- AgHg₂GaS₄ (No. 121), Re_Ga defect: ML-r2SCAN with HSE06 band edges (remark: further charges may be stable) transition level above valence band (0/-1) 1.5 eV
- LaGaO3 (R-3c), F on O's site: ML-HSE06 (remark: further charges may be stable) transition level above valence band (0/-1) 5.2 eV
- InI (R3m), In vacancy: ML-r2SCAN+rVV10 with HSE06 band edges (remark: further charges may be stable) transition level above valence band (0/-1) 0.2 eV
- BaGe₂O₅ (No. 64), Ag_Ge defect: ML-HSE06 (remark: further charges may be stable) transition level above valence band (0/-1) 1.6 eV
- CsGdO2 (R-3m), interstitial O: ML-r2SCAN with HSE06 band edges (remark: further charges may be stable) transition level above valence band (0/-1) 2.5 eV
- PdS2 (R-3m), In on Pd's site: ML-r2SCAN+rVV10 with HSE06 band edges (remark: further charges may be stable) transition level above valence band (0/-1) 0.2 eV
- K₃ThP₄ (No. 121), P_Th defect: ML-r2SCAN with HSE06 band edges (remark: further charges may be stable) transition level above valence band (0/-1) 0.8 eV
- NbVO4F2 (P21/c), F vacancy: ML-HSE06 (remark: further charges may be stable) transition level above valence band (0/-1) 3.6 eV
- novgorodovaite (Ca₂(C₂O₄)Cl₂·2H₂O), Ge_O defect: ML-r2SCAN with HSE06 band edges (remark: further charges may be stable) transition level above valence band (0/-1) 3.8 eV
- Bi₂Ti₃(PO₄)₆ (No. 117), Bi_Ti defect: ML-r2SCAN with HSE06 band edges (remark: further charges may be stable) transition level above valence band (0/-1) 1.7 eV
- In(SO3)(OH) (P-1), interstitial H: ML-r2SCAN with HSE06 band edges (remark: further charges may be stable) transition level above valence band (0/-1) 3.6 eV
- Rb₃Y(PO₄)₂ (No. 4), Mg_Y defect: ML-HSE06 (remark: further charges may be stable) transition level above valence band (0/-1) 1.0 eV
- BaTe₂ (No. 140), N_Te defect: ML-HSE06 (remark: further charges may be stable) transition level above valence band (0/-1) 0.3 eV
- Cu₂MgGeTe₄ (No. 121), Cu_Mg defect: ML-HSE06 (remark: further charges may be stable) transition level above valence band (0/-1) 0.0 eV
- CuCoO2 (R-3m), C on O's site: ML-r2SCAN with HSE06 band edges (remark: further charges may be stable) transition level above valence band (0/-1) 1.4 eV
- CsTmCdTe₃ (No. 63), V_Cs defect: ML-HSE06 (remark: further charges may be stable; 4f levels left out) transition level above valence band (0/-1) 0.0 eV
- YSbS₃ (No. 11), Sb_S defect: ML-r2SCAN+rVV10 with HSE06 band edges (remark: further charges may be stable) transition level above valence band (0/-1) 0.6 eV
- GaN (No. 186), V_N defect: ML-HSE06 (remark: further charges may be stable) transition level above valence band (0/-1) 3.2 eV
- BaZn(CO3)F2 (P63/m), Li on Zn's site: ML-HSE06 (remark: further charges may be stable) transition level above valence band (0/-1) 0.7 eV
- Cs₂SnTe₃ (No. 64), V_Te defect: ML-r2SCAN with HSE06 band edges (remark: further charges may be stable) transition level above valence band (0/-1) 1.6 eV
- SrAgSbOSe₂ (No. 11), N_O defect: ML-DD-RSH-CAM (remark: further charges may be stable) transition level above valence band (0/-1) 0.1 eV
- BaAgScSe₃ (No. 11), Mn_Sc defect: ML-HSE06 (remark: further charges may be stable) transition level above valence band (0/-1) 0.0 eV
- SrMgP₃O₂N₅ (No. 14), Li_Mg defect: ML-r2SCAN with HSE06 band edges (remark: further charges may be stable) transition level above valence band (0/-1) 1.0 eV
- CsVW₂S₆ (No. 130), vanadium antisite on the Cs site: ML-HSE06 (remark: further charges may be stable) transition level above valence band (0/-1) 1.3 eV
- ordered ZnSe₀.₅S₀.₅ (No. 160), P_S defect: ML-r2SCAN with HSE06 band edges (remark: further charges may be stable) transition level above valence band (0/-1) 0.5 eV
- Ba3Y4O9 (R-3m), interstitial Y: ML-HSE06 (remark: further charges may be stable) transition level above valence band (0/-1) 4.7 eV
- AcMg₂NbN₄ (No. 31), V_Nb defect: ML-DD-RSH-CAM (remark: further charges may be stable) transition level above valence band (0/-1) 2.8 eV
- BaAsSe₃ (No. 14), C_Se defect: ML-r2SCAN+rVV10 with HSE06 band edges (remark: further charges may be stable) transition level above valence band (0/-1) 1.6 eV
- Na₃Ca₃AlP₄ (No. 148), C_P defect: ML-DD-RSH-CAM (remark: further charges may be stable) transition level above valence band (0/-1) 1.2 eV
- Mg₂SiO₄ (No. 164), Al_Si defect: ML-r2SCAN with HSE06 band edges (remark: further charges may be stable) transition level above valence band (0/-1) 2.0 eV
- MgHg2ZnTe4 (I-4), Zn vacancy: ML-DD-RSH-CAM (remark: further charges may be stable) transition level above valence band (0/-1) 0.4 eV
- Ag4CdSi2S7 (Cc), Li on Cd's site: ML-HSE06 (remark: further charges may be stable) transition level above valence band (0/-1) 0.1 eV